Estimated by a model fitted to DFT

Q: What does surrogate HSE06 give for the Nb_Hf-F_i complex in monoclinic HfO2?
A: The binding energy (positive if they attract) (Fermi level at the conduction band's bottom) is -0.03 eV.